Calculated results with some random noise added

N at an O site beside Ca on the Zr site in monoclinic ZrO2 in P21/c was studied in approximate HSE06 (remark: the host may rearrange around Ca_Zr–N_O(0); the host may rearrange around Ca_Zr(0)), where its binding energy with pair and constituents neutral equals 2.47 eV.

Within approximate HSE06, the P_Si-Y_Zr pair in ZrSiO4 in I41/amd is found to have a pair binding energy (P_Si(+1) + Y_Zr(0) → P_Si–Y_Zr(+1)) of 0.31 eV.

Within approximate HSE06, In in place of one Si atom paired with a H_i interstitial in diamond cubic Si is found to have an energy gain upon In_Si(-1) + H_i(+1) → In_Si–H_i(0) of 0.92 eV.

Within approximate HSE06, Al on the Ga sublattice immediately neighbouring the Ca-on-Ga substitution in wurtzite GaN is found to have a charge-conserving binding energy for Al_Ga(0) + Ca_Ga(-1) → Al_Ga–Ca_Ga(-1) of 0.11 eV.

A single P atom replacing C and O occupying one C site on neighbouring sites in diamond was studied in approximate HSE06, where its binding energy evaluated at the conduction band's bottom equals 5.32 eV.

Within approximate HSE06, the S-on-C substitution and Si on the C sublattice side by side in 4H-SiC is found to have a binding energy (positive if they attract) (between neutral defects) of -0.05 eV.

Carbon on the oxygen site next to a molybdenum atom occupying an indium site in bixbyite In2O3 was studied in approximate HSE06 (remark: C_O(+6) may not be converged; a level of C_O–Mo_In may be missing), where its pair binding energy for a Fermi level at mid-gap equals -2.47 eV.

A complex of indium substituting for gallium and magnesium on the gallium site in β-Ga2O3 was studied in approximate HSE06, where its binding energy of the pair in charge state -1 equals -0.08 eV.

The Al_Si-P_Si complex in hafnon, HfSiO4 was studied in approximate HSE06, where its fixed-charge binding energy (q = +1) equals 0.25 eV.

The La_Al-O_i pair in α-Al2O3 was studied in approximate HSE06, where its binding energy (positive if they attract) (La_Al(0) + O_i(-2) → La_Al–O_i(-2)) equals 0.55 eV.

Within approximate HSE06, a complex of carbon at an oxygen site and substitutional yttrium on the hafnium sublattice in HfZrO4 in Pc (an ordered alloy) is found to have a binding energy of the complex formed via C_O(-2) + Y_Hf(-1) → C_O–Y_Hf(-3) of -0.96 eV.

A complex of N substituting for O and Y at a site normally held by Ge at nearest-neighbour separation in quartz-type GeO2 was studied in approximate HSE06 (remark: N_O–Y_Ge(+3) can rearrange into a lower defect; N_O–Y_Ge(+3) may not be converged; N_O–Y_Ge can rearrange into a lower defect; a lower state of N_O–Y_Ge(+3) may be missing; the host may rearrange around N_O(+2); Y_Ge can rearrange into a lower defect; the host may rearrange around Y_Ge(+1)), where its binding energy associated with N_O(+2) + Y_Ge(+1) → N_O–Y_Ge(+3) equals 2.65 eV.

A Ti_Hf substitution paired with a Hf vacancy in polar orthorhombic HfO2 was studied in approximate HSE06 (remark: Ti_Hf–v_Hf(-5) may not be converged; Ti_Hf–v_Hf can rearrange into a lower defect; v_Hf(-4) may not be converged; v_Hf can rearrange into a lower defect), where its binding energy associated with Ti_Hf(-1) + v_Hf(-4) → Ti_Hf–v_Hf(-5) equals -0.6 eV.

Within approximate HSE06, a single O vacancy adjacent to the O monovacancy in anatase TiO2 is found to have a charge-neutral pair binding energy of -0.17 eV.

A complex of As in place of one Ga atom and Sn replacing a Ga atom in zinc-blende GaAs was studied in approximate HSE06, where its charge-neutral pair binding energy equals 0.22 eV.

Within approximate HSE06, P on Te's site next to a vacancy of Zn in zinc-blende ZnTe (remark: the host may rearrange around P_Te–v_Zn(+1); P_Te–v_Zn can rearrange into a lower defect) is found to have a binding energy of the pair in charge state +1 of 0.78 eV.

Within approximate HSE06, a V_Ge vacancy paired with a missing germanium atom in diamond-cubic Ge in Fd-3m is found to have a binding energy of the -2 complex of 1.57 eV.

Within approximate HSE06, Sn on Si's site next to a vacancy of Si in alpha-quartz SiO2 (remark: Sn_Si–v_Si(-1) can rearrange into a lower defect; Sn_Si–v_Si can rearrange into a lower defect) is found to have a binding energy of the complex formed via Sn_Si(0) + v_Si(-1) → Sn_Si–v_Si(-1) of 2.46 eV.

Within approximate HSE06, Be substituting for B paired with the B_N substitutional defect at nearest-neighbour distance in bulk hexagonal BN is found to have a binding energy in the neutral charge state of 2.56 eV.

Within approximate HSE06, Be on In's site next to Sn on In's site in zinc-blende InP in F-43m is found to have a binding energy at E_F = mid-gap of 0.28 eV.

Within approximate HSE06, substitutional C on the N sublattice paired with a P atom occupying a Si site in orthorhombic Si2N2O is found to have a binding energy (positive if they attract) (between neutral defects) of 4.45 eV.

The La monovacancy adjacent to one N atom in place of a host O atom in hexagonal La2O3 in P-3m1 was studied in approximate HSE06 (remark: N_O–v_La(+4) may not be converged; the host may rearrange around N_O(+7); N_O(+7) may not be converged; the host may rearrange around v_La(0)), where its pair binding energy for a Fermi level at the host's own trapped hole's level equals 3.69 eV.

C on the S site next to a vacant Mo site in 2H-MoS2 in P63/mmc was studied in approximate HSE06 (remark: C_S–v_Mo can rearrange into a lower defect), where its binding energy (positive if they attract) (between neutral defects) equals 2.73 eV.

Within approximate HSE06, Nb at a site normally held by W as a nearest neighbour of P substituting for Se in 2H-WSe2 is found to have a binding energy of the neutral pair of -0.01 eV.